Machine-learning estimates, not calculations

P42/mnm MoO2(001) on P4/mbm Nb3Si2(100) by ML-estimated r2SCAN+rVV10 => work of separation 3.51 J/m²
Fm-3m AcH2(111) on Cmcm ScSi(010) by ML-estimated r2SCAN+rVV10 => work of separation 1.48 J/m²
film of tetragonal TiAl (101) on α-Al (110) by ML-estimated r2SCAN+rVV10 => work of separation 2.68 J/m²
film of cubic YIr<sub>2</sub> (100) on orthorhombic HfSi (210) by ML-estimated r2SCAN+rVV10 => work of separation 3.77 J/m²